K2BeSnSe4 (space group Pmmm), (122) surface; ML-r2SCAN+rVV10; E_vac − E_VBM: 5.05 eV
Na₂Tl₅Ag₃Mg₂Hg₂S₁₄(711) slab (space group C2/m, No. 12); ML-r²SCAN; E_vac − E_VBM: 5.24 eV
As2GeO5 (space group Cmc21), (310) surface; ML-r²SCAN; E_vac − E_VBM: 6.58 eV
TiIn₆Se₉S₂(0001) slab (space group R3̄m, No. 166); ML-r2SCAN+rVV10; E_vac − E_VBM: 6.47 eV
LiNbFeSi(210) slab (space group F4̄3m, No. 216); ML-r²SCAN; E_vac − E_VBM: 3.40 eV
Gd₂Y₄O₉(112) slab (space group C2, No. 5); ML-r2SCAN+rVV10; E_vac − E_VBM: 5.35 eV
Cd4BeS5 (space group I-4), (110) surface; ML-r2SCAN+rVV10; E_vac − E_VBM: 6.40 eV
NaMgBr3 (space group Pnma), (001) surface; ML-r²SCAN; E_vac − E_VBM: 7.29 eV
CaScZrN3 (space group Imm2), (010) surface; ML-r²SCAN; E_vac − E_VBM: 3.45 eV
Sr2HfTiO6 (space group P21/c), (10-2) surface; ML-r²SCAN; E_vac − E_VBM: 5.46 eV
CuC₂H₆SeBr(100) slab (space group P2₁/c, No. 14); ML-r2SCAN+rVV10; E_vac − E_VBM: 4.32 eV
Ba₄YLuIn₂Te₁₀(110) slab (space group Cmc2₁, No. 36); ML-r2SCAN+rVV10; E_vac − E_VBM: 4.85 eV